## ScSb<sub>5</sub>O<sub>12</sub> (space group R-3m, #166)
ML-DFT (r2SCAN) results
widest phononic band gap: 45 cm-1